# Output of a DFT surrogate for real and hypothetical materials

[ML-r²SCAN] tetragonal Ba1 Be4 Te5 (I4/mmm, No. 139): E_g (r2SCAN, no SOC) = 1.21 eV
[ML-HSE06] trigonal Ca1 Ge1 O8 P2 (P-3, No. 147): estimated spin-orbit-corrected direct band-gap energy = 6.85 eV
[ML-r²SCAN] Sr3Te2Sc6O16 (P-1): widest gap in the phonon density of states = 6 cm⁻¹
[ML-r²SCAN] orthorhombic Ca1 Pd1 Si3 Sr1 (Fmmm, No. 69): optical reflectivity R at 650 nm = 38.3 %
[ML-r²SCAN] orthorhombic Ni5 Zr4 (Immm, No. 71): abs(P(E_F)) = 3.3 %
[ML-r²SCAN+rVV10] orthorhombic Sb1 Se3 Sn2 (Immm, No. 71): average interband dielectric loss factor ε″ over the 800–2500 nm band = 32.1
[ML-r²SCAN] monoclinic Au21 Ba4 Ga2 Ge7 Pd4 (P2/m, No. 10): 400–700 nm absorption cross section per volume of a sphere in water in the small-particle limit = 19.6 μm²/μm³
[ML-r²SCAN] tetragonal ordered Zr0.75Ti0.25Pd (I4mm, No. 107): maximum plasma energy ħω_p = 3.88 eV
[ML-r²SCAN+SOC] C17H14ClOF (P-1): SOC-induced spin-splitting parameter α (conduction band) = 0.0000 eV Å
[ML-r²SCAN+rVV10 with HSE06 band edges] tetragonal YSi2(101) contact to orthorhombic Ge2ON2(110), fit 2 (remark: this method failed a lab check): Φ_Bp = 3.19 eV
[ML-r²SCAN] tetragonal Au3 Co1 Sc4 (P4/mmm, No. 123): optical reflectivity R at 450 nm = 35.4 %
[ML-r²SCAN+U] rhombohedral C2 Mn1 Na2 O6 (R-3, No. 148): density of states effective mass of holes = 11.4 m_e
[ML-r²SCAN+rVV10 with HSE06 band edges] tetragonal Ca4Bi2O(001)/monoclinic ScAl3N4(010) [wurtzite (11-20)] heterostructure: conduction band discontinuity ΔE_c (positive if higher in Ca4Bi2O) = -1.25 eV
[ML-r²SCAN+SOC] rhombohedral Nd4 O12 Sc3 Y1 (R32, No. 155) (remark: 4f levels left out): r2SCAN E_g w/ SOC = 4.56 eV
[ML-r²SCAN] trigonal As6 Mg3 O11 (P-3m1, No. 164), calculated at 300 K: percentage share of four-phonon interactions in the scattering of heat-conducting phonons = 6.9
[ML-r²SCAN+rVV10] rhombohedral Cr1 Pd1 Rb1 Se1 (R3m, No. 160): cell volume per atom = 24.7 Å^3/atom
[ML-r²SCAN shifted to the HSE06 gap] Rb3In5Fe2AgS12 (P-1): photon energy hν at the 1 per micron onset of direct absorption = 2.07 eV
[ML-r²SCAN] rhombohedral Na4 Pu3 S8 Sb1 (R-3m, No. 166): CB1–CB2 separation within the CBM spin channel = 0.01 eV
[ML-r²SCAN] tetragonal Au2 Ti1 (I4/mmm, No. 139): modulus of elasticity = 123 GPa
[ML-r²SCAN] cubic F6 K1 Rb2 Rh1 (Fm-3m, No. 225): vibrational free energy at 600 K = -146 meV/atom
[ML-r²SCAN] SrCa4AlSn2 (R-3m): optical reflectivity R at 450 nm = 49.0 %
[ML-r²SCAN] monoclinic ordered AuInTe0.5Se1.5 (C2, No. 5): C12 = 23 GPa
[ML-r²SCAN] BaGa4Sb2O12 (I4/m): estimated spin-orbit-corrected direct band-gap energy = 3.52 eV
[ML-r²SCAN+SOC] BeSiAs2 (I-42d): conduction-electron spin splitting = 0.1 meV
[ML-r²SCAN] Nb2OF8 (P2/c): mean phonon frequency = 316 cm⁻¹
[ML-r²SCAN+rVV10 with HSE06 band edges] Fm-3m BaTe(100) on I-42d CuGaSe2(110): conduction band discontinuity ΔE_c (positive if higher in BaTe) = 0.44 eV
[ML-r²SCAN+rVV10] rhombohedral Ca1 I8 Pb3 (R-3m, No. 166): effective hole mass along the crystallographic c axis = 1.70 m_e
[ML-r²SCAN+SOC] rhombohedral K1 O3 Sn2 Tl1 (R-3m, No. 166): conduction-electron spin splitting = 0.0 meV
[ML-r²SCAN+rVV10] monoclinic La4 P1 Se2 Sn1 (P2/m, No. 10): imaginary permittivity ε″ at 633 nm = 6.5
[ML-r²SCAN] orthorhombic Ca1 Ge1 Ni4 (Cmmm, No. 65): vibrational free energy at 1000 K = -358 meV/atom
[ML-r²SCAN] monoclinic Ba2 Bi1 In1 O6 (P21/c, No. 14), calculated at 300 K: frequency at 90% cumulative lattice thermal conductivity = 233 cm⁻¹
[ML-r²SCAN+rVV10] tetragonal As3 Ge2 Mn3 Si1 (I-4, No. 82): mean phonon frequency = 185 cm⁻¹